Estimates, from a fitted model

Columns: ML-estimated lattice constant c [Å]; ML-estimated Debye temperature [kelvins]; ML-estimated bulk modulus B [GPa]
intermetallic HfRhTi (space group No. 190) 6.04, 240, 157
N$_{2}$OZr$_{2}$ (space group No. 194) 10.00, 550, 209
terbium zinc germanide (TbZnGe) (space group No. 194) 7.07, 320, 80
Eu3Cu8Pb4 (space group P63mc) 7.77, 180, 62
Cs$_{4}$FH$_{8}$Sb (space group No. 125) 9.66, 150, 11.0
intermetallic SrGa$_{3}$Cu (space group No. 107) 10.55, 300, 63
lanthanum platinum germanide (LaPt$_{6}$Ge$_{4}$) (space group No. 187) 5.11, 240, 171
Al$_{0.93}$B$_{1.6}$Au$_{0.4}$ (space group No. 191) 10.16, 540, 169
cerium tin chloride (Ce$_{5}$Sn$_{3}$Cl) (space group No. 193) 7.50, 200, 58
PrNdBr2O (space group P4/nmm) 14.58, 190, 36.7
Co9DyGe4 (space group I4/mcm) 8.90, 390, 165
InLiS$_{4}$Si (space group No. 146) 11.31, 280, 33.6
titanium cobalt boride (Ti$_{3.3}$Co$_{4.7}$B$_{2}$) (space group No. 127) 3.035, 580, 232
intermetallic Ga$_{5}$Co$_{3}$ (space group No. 118) 5.60, 400, 138
europium iron germanide (EuFe$_{2}$Ge$_{2}$) (space group No. 139) 11.51, 290, 69
BrP<sub>4</sub>IO<sub>6</sub> (space group P6/mmm) 7.60, 220, 16.7